Estimates from a network trained on simulations for possibly hypothetical materials (not calculations).

formula; space group; case; functional; remark; result
crystalline Zr3YN4/a-Al2O3 interface, with 2 O/nm² at the interface; -; -; ML-r²SCAN; "a learned potential made the glass; this method failed a lab check"; effective metal work function 3.7 eV
bcc tungsten; -; niobium dissolved at low concentration; ML-r²SCAN; -; impurity solution energy relative to its pure element -0.3 eV
AgSbTe; C2/m; -; ML-r2SCAN+rVV10; -; bulk modulus B0 35 GPa
cubic ordered IrIn0.5Ga0.5; Fm-3m; (331) surface; ML-r²SCAN; -; work function Φ 4.7 eV
film of a-Ti0.8Si0.2O2 on ML MoTe2; -; -; ML-r2SCAN with hybrid band edges; "a learned potential made the glass; this method failed a lab check"; electron barrier height 0.1 eV
Sc2Mn3Cu2NiIr24; Immm; -; ML-r²SCAN; -; electron-phonon resistivity at 300 K 45 uOhm cm
56.2In2O3·32.8ZnO·10.9GeO2 glass; -; -; ML-r2SCAN+rVV10; a learned potential made the glass; ΔE_form -1.7 eV atom⁻¹
cubic ordered Ga0.875In0.125P; F-43m; Au substituting for In; ML-HSE06; further charges may be stable; (0/−) level relative to the valence band maximum 0.6 eV
orthorhombic Ca2NiPdSn4; Amm2; -; ML-r²SCAN; -; bulk modulus B0 66 GPa
tetragonal HfCo2P2; I4/mmm; -; ML-r²SCAN; -; ħω_p 4.1 eV
Y2Pd12Ga7; P-3; -; ML-r²SCAN; -; shear modulus of elasticity 36 GPa
Hg2SnSiP4; I-4; Hg on Sn's site; an ML model of the study of a defect (r2SCAN, against HSE06's band edges); further charges may be stable; formation energy of the defect with the Fermi level at mid-gap, under growth conditions that favour it 1.3 eV
91.7SiO2·4.2Al2O3·4.2TiO2 glass; -; -; an ML model of a learned potential; -; mass per unit volume 2.2 g cm⁻³
monoclinic Sr3Pb12Se5S26; P21/c; -; ML-r²SCAN; -; isotopically pure average lattice thermal conductivity at 300 K (r2SCAN, BTE) 0.5 W/m-K
Ge20Sb8Se51S21 glass; -; -; ML-r2SCAN+D3; a learned potential made the glass; energy of formation per atom -0.2 eV atom⁻¹
cubic CoIr; Fd-3m; (111) surface; ML-RPBE; -; RPBE adsorption energy of H -0.4 eV